* Al₀.₁₈₇₅Ga₀.₈₁₂₅P–Al₀.₃₇₅Ga₀.₆₂₅As heterointerface grown on Al₀.₉₃₇₅Ga₀.₀₆₂₅P(110): ML-HSE06+SOC (remark: this method failed a lab check) conduction band offset (Al₀.₃₇₅Ga₀.₆₂₅As relative to Al₀.₁₈₇₅Ga₀.₈₁₂₅P) -0.17 eV
* Ta₁₉.₃Zr₆.₈Ba₆.₁O₆₇.₈ glass: ML-r²SCAN with HSE06's shift (remark: a learned potential made the glass; this method failed a lab check) predicted band gap energy by the Tauc method 4.89 eV
* NiSi₂(111) contact to ML WS₂: ML-r²SCAN+rVV10 with HSE06 band edges (remark: this method failed a lab check) electron barrier height 0.75 eV
* TcPO4·2H2O in P21/c: ML-DFT-HSE06 predicted energy gap 2.98 eV
* PdMg₂H₃ in P4/mmm, #123: ML-DFT-r2SCAN bulk modulus K 83 GPa
* (100)-oriented Tl₂Au(SeO₄)₂·6H₂O surface in P2₁/c, #14, from the bulk band edges: ML-DFT-HSE06 ionization energy 7.19 eV
* (102̄)-oriented NiLiAsO₄ surface in P2/c, #13: ML-r²SCAN+U ionization energy 6.56 eV
* AlAuSr in Pnma, #62, neutral missing Al atom, Al-rich limit: ML-DFT-r2SCAN ΔE_f 0.98 eV
* Ba₂SbI in R3̄m, #166: ML-HSEsol predicted energy gap 1.48 eV
* Zn4PdO5 in C2/m, at 300 K: ML-r²SCAN+U isotopically pure lattice thermal conductivity 10.9 W/m-K
* Zr₁₄.₈Bi₁₄.₄Al₇.₈O₆₃ glass: ML-r²SCAN with HSE06's shift (remark: a learned potential made the glass; this method failed a lab check) predicted band gap energy by the Tauc method 3.75 eV
* arsenic-antimony-tellurium-selenium glass (13 at.% As, 16 at.% Sb, 10 at.% Te and 61 at.% Se): ML-r²SCAN+D3 (remark: a learned potential made the glass) predicted band gap (tail states excluded) 1.24 eV
* ZnAl₂Se₄ (zinc aluminum selenide) in Cmcm, #63, (001) surface: ML-RPBE ΔE_C (RPBE) 4.78 eV
* Sr3LaMg2W2O12 in P1, Sr migration by the vacancy mechanism, charge: 2, path: the easiest: ML-r²SCAN+U on a learned potential's paths migration energy ΔE_m 2.72 eV
* (201)-oriented Y₄N₂Po₃ surface in C2/m, #12, from the bulk band edges: ML-DFT-HSE06 ionization energy 4.43 eV
* gallium-germanium-antimony-selenium glass (11 at.% Ga, 10 at.% Ge, 15 at.% Sb and 64 at.% Se): an ML model of a learned potential mass density 4.69 g/cm3
* La2Mn3IrSi4 in P-4m2: ML-DFT-r2SCAN predicted energy gap 0.00 eV
* CoGa2O4 in Fd-3m, neutral O vacancy, O-rich: ML-r²SCANh ΔE_f 5.36 eV
* film of SrGe on O-terminated diamond(100): ML-DFT-r2SCAN interface energy -3.80 J m-2
* K2Au3S6 in C2/c: ML-DFT-r2SCAN effective hole mass 3.08 m₀
* amorphous Si43Y38Sr19 oxynitride with 36% N: ML-DFT-r2SCAN (remark: a learned potential made the glass) formation energy per atom -2.64 eV/atom
* (101̄4)-oriented CuIr₂La₄ surface in R3̄m, #166: ML-DFT-r2SCAN work function 2.64 eV
* amorphous La0.8Ta0.2O1.7 on InGaAs2: ML-r²SCAN with hybrid band edges (remark: a learned potential made the glass; this method failed a lab check) conduction band offset (La₀.₈Ta₀.₂O₁.₇ relative to InGaAs₂) 2.87 eV
* P-31m PbSb2O6(10-11) on Fm-3m SnF3(111): ML-r²SCAN+rVV10 with HSE06 band edges valence band offset (PbSb₂O₆ relative to SnF₃) -0.02 eV
* Ba2SnO4 in Cmce, (101) surface: ML-DFT-r2SCAN ionization energy 4.10 eV
* Hf₂MgN₃ in C2/m, #12, neutral missing N atom, N-rich limit: ML-DFT-r2SCAN ΔE_f 4.40 eV
* InAg₂BS₄ in I4̄, #82, neutral missing S atom, S-rich limit: ML-r²SCANh ΔE_f 1.96 eV
* LiSbTe₂ in C2/c, #15: ML-r²SCAN+rVV10 shear modulus 19.0 GPa
* indium-antimony-selenium glass (14 at.% In, 9 at.% Sb and 77 at.% Se): ML-r²SCAN+rVV10 (remark: a learned potential made the glass) formation energy per atom -0.18 eV/atom
* Bi₂I₄O₁₃ in P2₁2₁2₁, #19: ML-DD-r²SCANH with spin-orbit coupling predicted energy gap 4.80 eV
* Mo₆YCuS₈ in P1̄, #2: ML-r²SCAN+rVV10 formation energy -0.98 eV/atom
* ZrC(100) contact to ML ZrNCl: ML-r²SCAN+rVV10 with HSE06 band edges (remark: this method failed a lab check) electron barrier height 0.05 eV